# Approximate values from a learned model for possibly hypothetical materials (not simulated directly)

Compound & Functional & Energy per unit area to separate the interface into unrelaxed slabs [J m⁻²] \\
\hline
RuAl(110) contact to monolayer ZrSe$_{2}$ & ML-r2SCAN+rVV10 & 1.5 \\
PtTe contact to monolayer MoSSe (S side down) & ML-r2SCAN+rVV10 & 0.3 \\
TiTe$_{2}$ contact to monolayer SnS & ML-r2SCAN+rVV10 & 0.3 \\
PtTe contact to monolayer WSSe (Se side down) & ML-r2SCAN+rVV10 & 0.3 \\
Tl(10$\bar{1}$0) contact to monolayer WSSe (Se side down) & ML-r2SCAN+rVV10 & 0.4 \\
ZrSiTe contact to monolayer SnSe & ML-r2SCAN+rVV10 & 0.4 \\
Nb$_{2}$CS$_{2}$ contact to monolayer TiS$_{3}$ & ML-r2SCAN+rVV10 & 0.3 \\
Ca$_{2}$N contact to monolayer GaS & ML-r2SCAN+rVV10 & 1.4 \\
TiS$_{2}$ contact to monolayer ZrS$_{3}$ & ML-r2SCAN+rVV10 & 0.3 \\
Ca$_{2}$N contact to monolayer WSSe (S side down) & ML-r2SCAN+rVV10 & 1.7 \\
TiC(100) contact to monolayer MoSSe (Se side down) & ML-r2SCAN+rVV10 & 0.4 \\
In(001) contact to monolayer MoSe$_{2}$ & ML-r2SCAN+rVV10 & 0.4 \\
CoSi$_{2}$(111) contact to monolayer BiOCl & ML-r2SCAN+rVV10 & 0.3 \\
TaN(110) contact to monolayer BiOBr & ML-r2SCAN+rVV10 & 1.6 \\
HfN(100) contact to monolayer antimonene & ML-r2SCAN+rVV10 & 1.8 \\
CoSi$_{2}$(110) contact to monolayer PdSe$_{2}$ & ML-r2SCAN+rVV10 & 2.5 \\